Surrogate-model predictions

Compound & Symmetry & Case & Method & Remark & Result \\
\hline
wurtzite gallium(III) nitride & - & defect pair of a Re atom occupying a Ga lattice site and an interstitial vanadium atom & ML-estimated HSE06 hybrid DFT & shallow levels aren't counted & transition level above valence band (+3/+2) 1.26 eV \\
quartz (silicon dioxide) & P3_221 & Al–Y complex (Al_Si–Y_Si) & ML-estimated HSE06 hybrid DFT & shallow levels aren't counted & transition level above valence band (+1/0) 1.07 eV \\
3C-silicon carbide & F-43m & Be–Ga complex (Be_C–Ga_C) & estimated HSE06 hybrid DFT & shallow levels aren't counted & transition level above valence band (+1/0) 0.79 eV \\
wurtzite AlN & P63mc & Ca on Al's site next to interstitial vanadium (V, which isn't a vacancy) & ML-predicted HSE06 hybrid DFT & shallow levels aren't counted & transition level above valence band (0/-1) 4.71 eV \\
sapphire (aluminum oxide) & - & Be–Ti complex (Be_Al–Ti_Al) & ML-estimated HSE06 hybrid DFT & shallow levels aren't counted & transition level above valence band (+2/+1) 0.47 eV \\
monoclinic zirconium dioxide & P2_1/c & Sn–Sn complex (Sn_Zr–Sn_Zr) & ML-estimated HSE06 hybrid DFT & shallow levels aren't counted & transition level above valence band (0/-2) 4.15 eV \\
beta-silicon nitride & P6_3/m & C–Na complex (C_N–Na_i) & surrogate HSE06 hybrid DFT & shallow levels aren't counted & transition level above valence band (+1/0) 1.2 eV \\
monoclinic HfO2 & P21/c & Al on Hf's site next to interstitial Be & ML-predicted HSE06 hybrid DFT & shallow levels aren't counted & transition level above valence band (+1/-1) 4.72 eV \\